Formula & Space group & Method & Bulk elastic modulus [GPa] \\
\hline
Cs2Ag2PuSe4 & C2/m, monoclinic & ML-r²SCAN+rVV10 & 32 \\
VMnSb & I4/mmm, tetragonal & ML-DFT (r2SCAN) & 73 \\
CoBi4 & C2/m & ML-DFT (PBEsol) & 38 \\
H3C3Br2Cl3 & P4/mmm, tetragonal & ML-r²SCAN+rVV10 & 12 \\
Zr3Si & P4/mmm, tetragonal & ML-DFT (r2SCAN) & 112 \\
G-phase Hf6Co16Si7 & - & ML-DFT (r2SCAN) & 205 \\
LaScTa18C17 & C2/m, monoclinic & ML-DFT (r2SCAN) & 276 \\
Sc3ZrN4 & Cmmm, orthorhombic & ML-DFT (PBEsol) & 231 \\